Output of a DFT surrogate for materials that may not exist (not calculations)

crystal	space group	system	functional	remark	result
LiGaP4O12	Pbcn	-	ML-r2SCAN+rVV10	-	electron effective mass 0.56 mₑ
orthorhombic BaCaO6Sn2	Pmn2_1	-	ML-HSE06, on the structure from r2SCAN	-	high-frequency dielectric constant (HSE06) 3.90
orthorhombic Au9CdMn3Nd	Immm	-	ML-r2SCAN	-	bulk modulus B_0 114 GPa
monolayer BiOBr on Bi(01-12)	-	-	ML-r2SCAN+rVV10 with HSE06 band edges	this method failed a lab check	electron Schottky barrier -0.34 eV
film of Ba3Ag on a-HfO2, with 2 O/nm² at the interface	-	-	ML-r2SCAN	a learned potential made the glass; this method failed a lab check	effective work function (EWF) 3.29 eV
junction between Ge0.0625Si0.9375 and Ge0.71875Si0.28125 (substrate: Si(001))	-	-	ML-HSE06 with spin–orbit coupling	this method failed a lab check	conduction band offset of the second layer with respect to the first layer 0.24 eV
monoclinic CaCoGe	C2/m	-	ML-r2SCAN	-	formation energy per atom -0.37 eV atom⁻¹
monoclinic Ga3Mg3Rh	C2/m	(20-3) facet	ML-r2SCAN	-	surface energy per unit area 0.95 J/m²
amorphous Co-P (27 at.% P, balance Co)	-	-	ML-r2SCAN	a learned potential made the glass	ρ 7.86 g/cm³
tetragonal CuAl2 (211) deposited on tetragonal SrO2 (001)	-	-	ML-r2SCAN+rVV10 with HSE06 band edges	this method failed a lab check	electron Schottky barrier 2.33 eV
cubic Be3CaSe4	P-43m	Cl-on-Se substitution	ML-r2SCAN+rVV10 with HSE06 band edges	further charges may be stable	ε(+1/0) − E_v 2.95 eV
amorphous SiAlYON (25.1 at.% Si, 12.2 at.% Al, 2 at.% Y, 39.5 at.% O and 21.3 at.% N)	-	-	ML-r2SCAN	a learned potential made the glass	per-atom formation energy -2.28 eV atom⁻¹
amorphous Se-Sb-As (23 at.% Sb and 14 at.% As, balance Se)	-	-	ML-r2SCAN+rVV10	a learned potential made the glass	Young's modulus E 17.6 GPa
amorphous ITO (In:Sn = 82:18)	-	-	ML-r2SCAN	a learned potential made the glass	zero-frequency dielectric constant 16.0
CsRb3Cu2Bi2	Pm	-	ML-r2SCAN+rVV10	-	electron effective mass 0.35 mₑ
tetragonal AsB3S2	I4/mmm	-	ML-r2SCAN+rVV10	-	formation energy per atom -0.23 eV atom⁻¹
hexagonal CSi	P6_3mc	B-on-C substitution	ML-HSE06	further charges may be stable	ε(+1/0) − E_v 0.14 eV
Rb2(Mo6HO4Cl2)2(Mo6H2O4Cl2)·6H2O	P-1	-	ML-r2SCAN+rVV10	-	electron effective mass 10.2 mₑ
amorphous Ga0.6Ti0.4O1.46N0.16 on monolayer WSe2	-	-	ML-r2SCAN with hybrid band edges	a learned potential made the glass; this method failed a lab check	CBO (insulator minus the semiconductor) 0.23 eV
double-layer BaSe	-	-	ML-r2SCAN+rVV10	this method failed a lab check	separation work 0.293 J/m²
rhombohedral N3SrTh3Ti	R3m	(11-20) facet	an ML model of the study of adsorption in HSE06+D4 (starting from r2SCAN's structures)	-	H adsorption energy (HSE06+D4) -1.16 eV
K2GeF6	P-3m1	S on F's site	ML-HSE06	further charges may be stable	ε(0/-1) − E_v 5.59 eV
film of crystalline SiN on a-HfO2	-	-	ML-r2SCAN	a learned potential made the glass	rigid work of separation 2.80 J/m²
amorphous Al51Si49 oxynitride with 40% N	-	-	ML-HSE06	a learned potential made the glass	estimated bandgap energy with band tails included 4.28 eV